Approximate values from a learned model for possibly hypothetical materials (not calculations).

With an ML model of the study of a defect (r²SCAN+rVV10, against HSE06's band edges), we obtain for the Si_Te defect in Ga7Te10 in R32 (remark: further charges may be stable) a defect's formation energy in mid-gap, under the growth that favours it of 1.5 eV.